ordered Cs<sub>0.5</sub>Li<sub>0.5</sub>Se<sub>2</sub> (#19), evaluated at temperature T = 300 K
functional: ML-r²SCAN+rVV10
isotopically pure lattice thermal conductivity: 0.47 W/(m K)